{"compound": "R-3 MgTiO3 (01-12)/P42/mnm ZnF2 (101)", "method": "ML-r²SCAN+rVV10 with HSE06 band edges", "ΔE_v (MgTiO3 relative to ZnF2) [eV]": 1.03}
{"compound": "F-43m BeSe (110)/F-43m BeS (111)B", "method": "ML-r²SCAN+rVV10 with HSE06 band edges", "ΔE_v (BeSe relative to BeS) [eV]": 0.62}